ML-r²SCAN with HSE06 band edges gives the ZrRu2/GaP (001) contact (remark: this method failed a lab check) an n-type barrier height of 1.0 eV.
ML-r²SCAN with HSE06 band edges predicts that the AuGa/β-Ga2O3 (010) contact (remark: this method failed a lab check) has an n-type barrier height of 0.7 eV.
ML-r²SCAN with HSE06 band edges gives the VSi2/GaN (10-10) contact (remark: this method failed a lab check) an n-type barrier height of 0.7 eV.
ML-r²SCAN with HSE06 band edges gives the Ti5Sn3/ZnTe (110) contact (remark: this method failed a lab check) an n-type barrier height of 1.0 eV.
ML-r²SCAN with HSE06 band edges gives the TiAl/diamond (110) contact (remark: this method failed a lab check) an n-type barrier height of 4.4 eV.
ML-r²SCAN with HSE06 band edges predicts that the NiAs2/Si (111) contact (remark: this method failed a lab check) has an n-type barrier height of 0.6 eV.
ML-r²SCAN with HSE06 band edges predicts that ScZn on AlGaAs2(001) (remark: this method failed a lab check) has an n-type barrier height of 0.6 eV.
ML-r²SCAN with HSE06 band edges predicts that the RhBi/β-Ga2O3 (100) contact (remark: this method failed a lab check) has an n-type barrier height of 0.6 eV.
ML-r²SCAN with HSE06 band edges gives RuO2 on 4H-SiC(000-1) (remark: this method failed a lab check) an n-type barrier height of 2.0 eV.
ML-r²SCAN with HSE06 band edges gives the AuGa/AlN (10-10) contact (remark: this method failed a lab check) an n-type barrier height of 2.7 eV.
ML-r²SCAN with HSE06 band edges predicts that the ZrGa2/Si (111) contact, with interfacial S (remark: this method failed a lab check) has an n-type barrier height of 0.3 eV.
ML-r²SCAN with HSE06 band edges gives the Ta3B4/β-Ga2O3 (100) contact (remark: this method failed a lab check) an n-type barrier height of 0.3 eV.
ML-r²SCAN with HSE06 band edges gives PtBi on Si(001) (remark: this method failed a lab check) an n-type barrier height of 0.7 eV.
ML-r²SCAN with HSE06 band edges predicts that the Sc2Sb/Si (110) contact (remark: this method failed a lab check) has an n-type barrier height of 0.3 eV.
ML-r²SCAN with HSE06 band edges gives the Sc5Si3/Si (110) contact, with interfacial Ir (remark: this method failed a lab check) an n-type barrier height of 0.3 eV.
ML-r²SCAN with HSE06 band edges predicts that Co2B on 4H-SiC(0001) (remark: this method failed a lab check) has an n-type barrier height of 1.3 eV.